Estimates, from a fitted model

Columns: ML-estimated c-axis lattice constant [Å]; ML-estimated Debye temperature [K]; ML-estimated formation enthalpy [eV/atom]
Cu₀.₄As₁.₆N (P6/mmm, #191), 8.59, 281, 0.23
NdPdSbS₀.₃₆O₅.₆₄ (P312, #149), 7.80, 365, -2.1
SiB₂Ru₅ (I4/mcm, #140), 9.06, 442, -0.33
SnSb₁.₉₁Bi₀.₀₉Te₄ (R3̄m, #166), 43.15, 168, -0.22
Ba₃As₁₂Rh₄ (P6₃/mmc, #194), 7.40, 259, -0.70
AgSb₂Rh₂ (I4/mmm, #139), 8.03, 247, -0.36
Ca4OF6 (P42/nmc), 8.00, 498, -4.1
Tb₂Pr₃Mn₃Si (P6̄2m, #189), 6.64, 195, -0.29
CaErAs (P4/nmm, #129), 10.85, 273, -1.1
Ce₃H₁₂Ir₂ (P3̄m1, #164), 6.81, 334, -0.61
Ca₂GaRh₃ (R3̄m, #166), 10.38, 307, -0.62
Ca₀.₉Ba₀.₁Be₂P₂ (P3̄m1, #164), 8.42, 550, -0.8
TiHfGaC (P6₃/mmc, #194), 14.24, 469, -0.8
SmMn₂Si₀.₃₉Ge₁.₆₁ (I4/mmm, #139), 11.23, 363, -0.58
AgCoAl₆ (P4̄c2, #116), 6.77, 433, -0.23
TbRhAl4Ge2 (R-3m), 28.43, 383, -0.66
Sc₂InSi₂ (P4/mbm, #127), 4.401, 402, -0.70
Gd₂OsAl₃ (P6₃/mmc, #194), 7.76, 306, -0.57
Gd₅Pt₃ (P4/ncc, #130), 6.46, 164, -1.0
SbI₂.₈₅H₀.₁₅ (R3̄, #148), 20.84, 105, -0.22
BaW₁₂B₆ (R3̄m, #166), 10.09, 393, -0.16
NdZnPS (R3̄m, #166), 27.93, 330, -1.5
HfCr0.38Al1.62 (P63/mmc), 7.17, 376, -0.39